Machine-learning estimates, not calculations

{"compound": "F-43m BeS(110) on Fd-3m Ge(111)", "method": "ML-estimated r2SCAN+rVV10", "interfacial work of separation [J/m^2]": 0.77}